Estimates, from a fitted model

For each compound: ML-estimated band gap [electronvolts]; ML-estimated heat of formation [eV per atom]
potassium sodium yttrium iodide (K₂NaYI₆): 3.7 -1.6
As₀.₂Ge₀.₈S: 2.0 -0.37
rubidium sodium lanthanum chloride (Rb₂NaLaCl₆): 6.6 -2.4
SrCdGeSe4: 2.5 -1.0
calcium vanadium oxide (Ca₂VO₄): 0.66 -3.1
RbGd₂AsTe₇: 0.72 -0.9
Cu₁.₇Li₀.₃GeTe₃: 0.45 -0.22
Sb0.11Tb0.89SI: 2.4 -1.8
Nd(BiS₂)₃: 0.9 -0.8
Zn0.73Ca0.27Ga2O4: 4.3 -2.3
Cu₀.₉₂Ag₀.₈Zn₁.₁₆Sn₀.₉₉Se₄ (I-4, no. 82): 1.0 -0.47
C₀.₀₃Si₀.₉₇ (Fd-3m, no. 227): 1.0 -0.02
barium titanium nitride (BaTiN₂) (P4/nmm, no. 129): 1.6 -1.5
Sc₀.₉₉Eu₀.₀₁PO₄: 7.1 -3.3
manganese strontium sulfide (MnSrS₂): 2.5 -1.7
Ca₁.₈₄Cd₀.₁₆GeS₄: 3.0 -1.5
cesium lanthanum selenide (CsLaSe₂): 3.2 -2.0
SPb₂N₂: 1.3 0.19
PbBi₀.₉₈Sb₀.₀₂O₂I (I4/mmm, no. 139): 2.4 -1.1
Xe₀.₆Sm₀.₄: 1.7 -0.68
SnH₅CI₂.₇₄Br₀.₂₆N₂: 1.6 -0.30
CdAg2SnS4: 1.8 -0.43
K₄Sn(BaI₄)₃: 3.0 -1.6
Ba₂Mg₃Sb₁.₉₆As₀.₀₄O₂ (I4/mmm, no. 139): 1.3 -1.8
cesium rubidium fluoride (Cs₀.₁Rb₀.₉F): 9.9 -2.9
Al0.87Ga0.13N: 5.5 -1.5
Ga₄P₄Ru: 1.7 -0.54
Pb0.9Eu0.1Br2: 3.2 -1.1
thulium magnesium aluminum sulfide (Tm₃MgAlS₇): 3.0 -2.0
Ge₃H₉N: 4.8 0.02
Ca2PtN2: 0.8 -0.8
barium praseodymium aluminum telluride (Ba₂PrAlTe₅) (Cmc2₁, no. 36): 1.4 -1.5